crystal & symmetry & case & method & remark & result \\
\hline
YIn on SiGe (001) & - & - & ML-DFT (r2SCAN) & - & γ$_{int}$ -0.27 J/m2 \\
Pt(001) on WO3(−101) (monoclinic tungsten trioxide structure) & - & - & ML-r2SCAN+rVV10 with HSE06 band edges & - & Φ$_{Bn}$ 0.11 eV \\
ZnTe$_{0.3125}$S$_{0.6875}$/MgS heterojunction, coherently strained to (001)-oriented GaP & - & - & ML-HSE06 with spin–orbit coupling & this method failed a lab check & valence band offset E$_{v}$(ZnS$_{0.6875}$Te$_{0.3125}$) − E$_{v}$(MgS) 2.10 eV \\
K$_{2}$GeH$_{6}$ & Fm-3m & hydrogen vacancy ($\mathrm{V_{H}}$) & ML-hybrid DFT (HSE06) & further charges may be stable & ε(-/0) − E$_{v}$ 2.60 eV \\
sodium orthotantalate (Na$_{3}$TaO$_{4}$) & P2/c & - & ML-hybrid DFT (HSE06) & - & estimated band gap 6.22 eV \\
TiHfN & P3m1 & - & ML-DFT (r2SCAN) & - & bulk elastic modulus 181 GPa \\
AlTmY$_{2}$N (100) surface & P4/mmm & - & ML-DFT (r2SCAN) & - & work function φ 2.98 eV \\
TlMo2O2Cl7 & P-1 & - & ML-r2SCAN+U & - & ΔE$_{f}$ -1.32 eV/atom \\